{"compound": "CaScMn4Sn2", "space_group": "R-3m", "method": "ML-r²SCAN", "DOS at E_F with SOC [per eV per atom]": 0.588}
{"compound": "Al15SiNi3GeRh13O2", "space_group": "Pna21", "method": "ML-r²SCAN", "ρλ along the most favorable axis [×10⁻¹⁶ Ω m²]": 15.8}
{"compound": "Ca2MgAg3", "space_group": "P-3m1", "method": "ML-r²SCAN", "650 nm reflectance [%]": 81.7}
{"compound": "NaScS2", "space_group": "Pna2_1", "system": "T/K = 300", "method": "ML-r²SCAN", "thermal diffusivity α (lattice only) [mm²/s]": 1.53}
{"compound": "Zn4(CN2)N2", "space_group": "Pnma", "system": "(001) facet", "method": "ML-r²SCAN", "predicted surface bandgap E_g [eV]": 1.31}
{"compound": "Y2CuS4", "space_group": "P2_1/c", "method": "ML-r2SCAN shifted to the HSE06 gap", "photon energy at which the direct absorption coefficient reaches 1 μm⁻¹ [eV]": 2.80}
{"compound": "Ni3Ir3Ga", "space_group": "R-3", "method": "ML-r²SCAN", "atomic volume [Å3/atom]": 12.9}
{"compound": "ZrZn2P2Se7", "space_group": "P2_1", "method": "ML-r2SCAN+rVV10", "cohesive energy of the solid [eV per atom]": 3.59}
{"compound": "MgPd2IrB", "space_group": "P4/mmm", "method": "ML-r²SCAN", "550 nm reflectance [%]": 60.9}
{"compound": "Mg6Be4Hg5Se5S10", "space_group": "Cmc2_1", "method": "ML-r2SCAN+rVV10 shifted to the HSE06 gap", "index of refraction at 589 nm": 2.62}
{"compound": "Mg2Ir4Cu3Ga", "space_group": "P-4m2", "method": "ML-r²SCAN", "imaginary part of the interband dielectric function at 3 eV": 12.9}
{"compound": "Ra2CeBiO6", "space_group": "R-3", "method": "ML-r²SCAN", "ρ [g/cm^3]": 8.56}